Calculated results with some random noise added

Q: What does approximate HSE06 give for Y on Al's site next to Zr on Al's site in sapphire (Al2O3) (remark: some electrons of Y_Al–Zr_Al(-2) may be the host's own; some electrons of Y_Al–Zr_Al(-3) may be the host's own)?
A: The ε(-2/-3) measured down from the conduction band edge is -0.17 eV.

Task: estimate the approximate HSE06 result for substitutional Cl on the C site adjacent to the N_C substitutional defect in 4H-SiC.
Answer: transition level below conduction band (0/-1) 0.12 eV